Estimated by a model fitted to DFT

| compound | symmetry | case | functional | remark | result |
|---|---|---|---|---|---|
| 4H-SiC | - | interstitial Na as a nearest neighbour of F on the C sublattice | surrogate HSE06 | shallow levels aren't counted | position of the +1/0 level above the VBM 2.32 eV |
| monoclinic HfO2 | P21/c | La at a Hf site paired with Na at a Hf site | ML-HSE06 | shallow levels aren't counted | depth of the +1/0 level below the CBM 5.15 eV |
| Hf0.5Zr0.5O2 in hafnia's polar orthorhombic form, with Hf and Zr in alternate (001) planes | - | Li at an interstitial site paired with one Li atom in an interstitial position at nearest-neighbour distance | ML-estimated HSE06 | - | fixed-charge binding energy for Li_i(-1) + Li_i(0) → Li_i–Li_i(-1) 0.34 eV |
| AlN | - | Se substituting N and migrating via a N vacancy [+2], wurtzite | ML-estimated r2SCAN | - | migration barrier 4.79 eV |
| β-Si3N4 | - | nearest-neighbor pair of a K interstitial and Nb replacing a Si atom | surrogate HSE06 | - | charge-conserving binding energy for Nb_Si(-1) + K_i(+1) → Nb_Si–K_i(0) 1.28 eV |
| wurtzite GaN | P63mc | one Nb atom in place of a host Ga atom immediately neighbouring O substituting for N | surrogate HSE06 | shallow levels aren't counted | ε(+2/+1) above the valence band maximum 1.94 eV |
| baddeleyite (ZrO2) | - | nearest-neighbour pair of the Cr_i defect and N occupying one O site | ML-estimated HSE06 | - | binding energy (positive if they attract) (N_O(-1) + Cr_i(+3) → N_O–Cr_i(+2)) 1.46 eV |
| bixbyite In2O3 | - | Ca on In's site next to K on In's site | ML-HSE06 | - | charge-conserving binding energy for Ca_In(0) + K_In(+1) → Ca_In–K_In(+1) 1.33 eV |